Approximate values: calculated results with some random noise added.

If you need the transition level (-1/-3) above E_v for the Al_Hf-Sn_Hf associate in monoclinic HfO₂, approximate PBE0 gives 5.17 eV.
What does approximate r2SCAN meta-GGA give for the dopant energy in bulk Al₀.₂₅Ga₀.₇₅As relative to bulk GaAs of an interstitial fluorine atom at the interface of Al₀.₂₅Ga₀.₇₅As grown on (001)-oriented GaAs (1.56×10¹⁴ atoms/cm²)? -0.63 eV.
The Schottky barrier to the conduction band that approximate r²SCAN with HSE06 band edges assigns to the Ir₂Si/aluminum arsenide (110) interface (remark: this method failed its lab check) is about 1.52 eV.
We report the approximate r2SCAN meta-GGA free energy of solute segregation to grain boundaries for Sb-doped Ir at 750 K as -1.3 eV.
What does approximate HSE06 hybrid DFT give for the binding energy E_b (> 0 is attractive) for (Be_Ga–Cd_Ga)• formed from Be_Ga× + Cd_Ga• of the Be_Ga-Cd_Ga associate in Ga1 N1 (remark: the host may rearrange around Be_Ga–Cd_Ga(+1))? 0.94 eV.
System: Ca migration by the vacancy mechanism in MgO (Fm-3m, rock-salt, on Mg's site, paired with a vacancy of Mg, charge -2); functional: approximate HSE06 hybrid DFT; maximum saddle-point energy of jumps in which the solute moves: 2.34 eV.
If you need the conduction band offset (SnS₂ relative to Bi₂Se₃) for SnS2 on Bi2Se3, approximate r²SCAN+rVV10 with HSE06 band edges gives about 0.73 eV.
The approximate r2SCAN meta-GGA value of the energy difference ΔE when replacing Ga in the fourth GaAs atomic layer, measured from the main interface site for Be_Al or Be_Ga at the Al₀.₅Ga₀.₅As/GaAs(001) interface (1.56×10¹⁴ atoms/cm²) is about 0.03 eV.
We consider helium diffusing interstitially in β-Ga₂O₃ (No. 12, q = 0), for which the approximate r2SCAN meta-GGA upper bound on the migration barrier in the (2 0 1̄) plane is 1.17 eV.
Evaluating the binding energy E_b (> 0 is attractive) for neutral defects for Cl on O's site next to Na on Cu's site in Cu2O (Pn-3m) with approximate HSE06 hybrid DFT gives 0.8 eV.
The migration barrier along [0 0 1] for phosphorus diffusing interstitially in ordered ferroelectric Hf₀.₅Zr₀.₅O₂ (No. 7, q = -1), according to approximate HSE06 hybrid DFT, is 0.7 eV.
The approximate r2SCAN meta-GGA number for the valence band offset (Si₀.₇₅Ge₀.₂₅ relative to Si) of the interface between the Si₀.₇₅Ge₀.₂₅ film and the Si(001) substrate (remark: the alloy is an ordered stand-in) is 0.3 eV.
In this work, the activation barrier for 3D migration (upper bound) for tin diffusing interstitially in polar orthorhombic HfO₂ (No. 29, q = +4) (remark: r2SCAN's barrier changed by +0.41 eV from the smaller supercell to the larger, so it may not be converged in the cell's size) at the approximate r2SCAN meta-GGA level is 3.6 eV.
The table lists the approximate r2SCAN meta-GGA activation energy of diffusion for diffusion of platinum-site ruthenium via platinum vacancies in Pt (remark: The final single points moved r2SCAN's barrier by -0.27 eV, so it depends on the k-points, or on which electronic state a run finds) as about 2.30 eV.
For the S_O-Fᵢ associate in alpha-quartz SiO₂ (No. 154) (remark: F_i can rearrange into a lower defect), the binding energy E_b (> 0 is attractive) for neutral defects at the approximate HSE06 hybrid DFT level of theory is about 2.32 eV.
Within approximate r2SCAN meta-GGA, the relative energy when substituting for Si in the bulk-like region of Si (main interface site = 0) for substitutional Pb on Ge or Si sites at the Ge/Si(110) interface (1.59×10¹⁴ atoms/cm²) comes to about -0.01 eV.
For the separation work of ruthenium(0001) deposited on N-terminated ε-TaN-type tantalum nitride (112̄1), approximate r²SCAN+rVV10 yields 3.2 J m-2.
